Machine-learning estimates, not calculations

* Fm-3m CdF2(110) on P42/mnm SnO2(100): ML-predicted r2SCAN+rVV10 work of separation per unit area 1.26 J m-2
* Pm-3m TiRu(111) on Pm-3m TmMg(100): ML-predicted r2SCAN+rVV10 work of separation per unit area 3.96 J m-2
* P63/mmc V2GaC(0001) on P-6m2 MoP(0001): ML-predicted r2SCAN+rVV10 work of separation per unit area 5.71 J m-2
* NdRhO₃(100) (Pnma) covered by ZnS(110) (F-43m): ML-predicted r2SCAN+rVV10 work of separation per unit area 1.4 J m-2
* LaCuO₂(01-12) (R-3m) covered by Hf(10-10) (P6₃/mmc): ML-predicted r2SCAN+rVV10 (remark: this method failed a lab check: work of separation) work of separation per unit area 2.5 J m-2
* BaTiO₃(010) (Amm2) covered by Si(110) (Fd-3m): ML-predicted r2SCAN+rVV10 work of separation per unit area 1.67 J m-2
* Li₂O(111) (Fm-3m) covered by TbZn(111) (Pm-3m): ML-predicted r2SCAN+rVV10 (remark: this method failed a lab check: work of separation) work of separation per unit area 0.85 J m-2
* P63/mcm Ti5Si3(10-10) on Pm-3m TaIr3(100): ML-predicted r2SCAN+rVV10 work of separation per unit area 5.54 J m-2